# Properties predicted by machine learning for possibly hypothetical materials (not calculations)

We ran ML-r2SCAN on Au<sub>2</sub>YZr (Amm2) and found that its resistivity ρ at 300 K is 62 μΩ·cm.
We ran ML-r2SCAN on a neutral missing Pd atom in AsPd<sub>11</sub>SbTe<sub>4</sub> (P4/mmm) (palladium-rich environment) and found that its formation energy E<sub>f</sub> is 0.4 eV.
We ran ML-r2SCAN+rVV10 on CaI<sub>6</sub>Th (P-31c) and found that its effective mass (holes) is 2.1 mₑ.
When an amorphous SiO<sub>2</sub>/HfO<sub>2</sub> gate stack with 50% Ce–50% Ta oxide dipole layer is calculated with ML-r2SCAN (remark: a learned potential made the glass; this method failed a lab check; the HfO2 is largely crystalline), the change in threshold voltage is -0.44 V.
When KLaSiO4 (P63mc) is calculated with ML-r2SCAN (remark: without LO-TO splitting), the highest optical phonon frequency at Γ is 1003 cm^-1.
We ran ML-r2SCAN on KInSe2 (R-3m) and found that its high-frequency dielectric constant ε<sub>∞</sub> (r2SCAN) is 6.0.
We ran ML-HSE06 on Be on Cl's site in CsClO4 (F-43m) (remark: further charges may be stable) and found that its acceptor ionization energy (0/-) is 3.0 eV.
We ran ML-r2SCAN+rVV10 on GeN<sub>6</sub>P (P2<sub>1</sub>) and found that its ΔH<sub>f</sub> is 0.1 eV/atom.
When Bi<sub>2</sub>S<sub>2</sub>Te (Pnma) is calculated with ML-r2SCAN+rVV10, the ΔH<sub>f</sub> is -0.3 eV/atom.
When C2/m TaAs2(10-1) on R-3m CdCl2(0001) is calculated with ML-r2SCAN+rVV10 with HSE06 band edges (remark: this method failed a lab check), the φ<sub>Bn</sub> is 1.1 eV.
When interstitial O in LaAsO4 (P21/c) is calculated with ML-HSE06 (remark: further charges may be stable), the trap level E<sub>t</sub> − E<sub>v</sub> (+/0) is 1.5 eV.
We ran ML-HSE06 on As<sub>10</sub>Ba<sub>3</sub>Si<sub>5</sub>Sr<sub>2</sub> (I-42d) and found that its high-frequency dielectric constant ε<sub>∞</sub> is 9.